Machine-learning estimates, not calculations

According to ML-predicted r²SCAN+rVV10, orthorhombic BaZnF$_4$(110) deposited on tetragonal BiOF(001) has a W$_{sep}$ of 0.66 J/m2. At the ML-predicted r²SCAN+rVV10 level, Pm-3m Sr3BiN(110) on Fm-3m ZrO2(110) shows a W$_{sep}$ of 1.01 J/m2. At the ML-predicted r²SCAN+rVV10 level, P-3m1 SrMg2Sb2(0001) on R-3c GaF3(0001) shows a W$_{sep}$ of 2.1 J/m2. According to ML-predicted r²SCAN+rVV10, Au(001)/VSi-terminated A15-structured V$_3$Si(001) (remark: this method has passed no lab check, and failed one on pairs that react) has a W$_{sep}$ of 3.33 J/m2. At the ML-predicted r²SCAN+rVV10 level, C15 NdMg$_2$(111) deposited on hexagonal Dy(0001) shows a W$_{sep}$ of 2.12 J/m2. At the ML-predicted r²SCAN+rVV10 level, cubic ZrO$_2$(110) deposited on rhombohedral NdAlO$_3$(10-14) shows a W$_{sep}$ of 2.15 J/m2. According to ML-predicted r²SCAN+rVV10, cubic Ir(111) deposited on trigonal CaO$_2$H$_2$(0001) (remark: this method failed a lab check: work of separation) has a W$_{sep}$ of 0.56 J/m2. At the ML-predicted r²SCAN+rVV10 level, hexagonal Ti$_2$GaC(0001) deposited on 1T'-MoTe$_2$(001) shows a W$_{sep}$ of 2.35 J/m2. At the ML-predicted r²SCAN+rVV10 level, Fm-3m LaBi(100) on R-3m MgAl2Se4(0001) (remark: this method failed a lab check: work of separation) shows a W$_{sep}$ of 0.26 J/m2. At the ML-predicted r²SCAN+rVV10 level, I41/a BaWO4(001) on Fm-3m CaO(100) shows a W$_{sep}$ of 0.66 J/m2. According to ML-predicted r²SCAN+rVV10, hexagonal Re(0001) deposited on hexagonal Tb(0001) has a W$_{sep}$ of 3.68 J/m2. At the ML-predicted r²SCAN+rVV10 level, tetragonal InGaAs$_2$(001) [zincblende (100)] deposited on orthorhombic SrSnO$_3$(101) shows a W$_{sep}$ of 1.37 J/m2. According to ML-predicted r²SCAN+rVV10, P6/mmm ZrB2(11-20) on Fd-3m Si(100) (remark: this method failed a lab check: work of separation) has a W$_{sep}$ of 3.23 J/m2. According to ML-predicted r²SCAN+rVV10, C15 YNi$_2$(111) deposited on tetragonal Hf$_3$Te$_2$(001) has a W$_{sep}$ of 1.52 J/m2. At the ML-predicted r²SCAN+rVV10 level, hexagonal Ti$_2$GaC(0001) deposited on monoclinic ZnV$_2$O$_6$(10-1) (remark: this method failed a lab check: work of separation) shows a W$_{sep}$ of 4.45 J/m2. At the ML-predicted r²SCAN+rVV10 level, hexagonal Ti$_2$GaC(0001) deposited on orthorhombic RuB$_2$(100) shows a W$_{sep}$ of 4.86 J/m2.